ML-r2SCAN+rVV10 with HSE06 band edges gives monolayer GaS contacted by Ti (0001) (remark: this method failed a lab check) an electron barrier of 1.72 eV.
ML-r2SCAN+rVV10 with HSE06 band edges gives monolayer MoTe2 contacted by PtTe (remark: this method failed a lab check) an electron barrier of 0.96 eV.
ML-r2SCAN+rVV10 with HSE06 band edges predicts that monolayer MoS2 contacted by VS2 (remark: this method failed a lab check) has an electron barrier of 1.34 eV.
ML-r2SCAN+rVV10 with HSE06 band edges gives monolayer PtSe2 contacted by Sb (0001) (remark: this method failed a lab check) an electron barrier of 0.41 eV.
ML-r2SCAN+rVV10 with HSE06 band edges predicts that monolayer GaS contacted by TaSe2 (remark: this method failed a lab check) has an electron barrier of 1.95 eV.
ML-r2SCAN+rVV10 with HSE06 band edges predicts that monolayer ZrSe3 contacted by Cd (0001) (remark: this method failed a lab check) has an electron barrier of 0.38 eV.
ML-r2SCAN+rVV10 with HSE06 band edges predicts that monolayer BiOBr contacted by ZrC (100) (remark: this method failed a lab check) has an electron barrier of -0.47 eV.
ML-r2SCAN+rVV10 with HSE06 band edges gives monolayer MoSSe (Se side down) contacted by PdBi2 (remark: this method failed a lab check) an electron barrier of 0.51 eV.